Properties predicted by machine learning for known or invented materials (not simulated directly).

When crystalline AgRe on amorphous ZrO2 with 2 O/nm² between them is calculated with ML-r²SCAN (remark: a learned potential made the glass), the unrelaxed work of separation is 1.88 J/m².

We ran ML-r²SCAN on an Ag<sub>3</sub>Pt/a-HfO<sub>2</sub> gate stack, with 7 O/nm² at the interface (remark: a learned potential made the glass) and found that its unrelaxed work of separation is 2.83 J/m².

When a largely disordered Al<sub>3</sub>Ir/a-ZrO<sub>2</sub> gate stack is calculated with ML-r²SCAN (remark: a learned potential made the glass), the unrelaxed work of separation is 2.75 J/m².

We ran ML-r²SCAN on a PtRe/a-ZrO<sub>2</sub> gate stack (remark: a learned potential made the glass) and found that its unrelaxed work of separation is 2.05 J/m².

When crystalline W3AlC4 on amorphous HfSiO4 is calculated with ML-r²SCAN (remark: a learned potential made the glass), the unrelaxed work of separation is 1.13 J/m².

When a Mo<sub>3</sub>Co/a-Al<sub>2</sub>O<sub>3</sub> gate stack is calculated with ML-r²SCAN (remark: a learned potential made the glass), the unrelaxed work of separation is 2.27 J/m².

When crystalline Os on amorphous ZrO2 is calculated with ML-r²SCAN (remark: a learned potential made the glass), the unrelaxed work of separation is 1.74 J/m².

We ran ML-r²SCAN on a largely disordered Al<sub>3</sub>N/a-Al<sub>2</sub>O<sub>3</sub> gate stack, with 7 O/nm² at the interface (remark: a learned potential made the glass) and found that its unrelaxed work of separation is 3.46 J/m².

We ran ML-r²SCAN on crystalline Mo3TiN4 on amorphous Al2O3 (remark: a learned potential made the glass) and found that its unrelaxed work of separation is 1.44 J/m².

We ran ML-r²SCAN on a largely disordered CaHf/a-HfO<sub>2</sub> gate stack, with 2 O/nm² at the interface (remark: a learned potential made the glass) and found that its unrelaxed work of separation is 3.80 J/m².

We ran ML-r²SCAN on a crystalline SbTa/a-HfO<sub>2</sub> gate stack (remark: a learned potential made the glass) and found that its unrelaxed work of separation is 0.77 J/m².

When largely disordered NiSc on amorphous Al2O3 is calculated with ML-r²SCAN (remark: a learned potential made the glass), the unrelaxed work of separation is 4.17 J/m².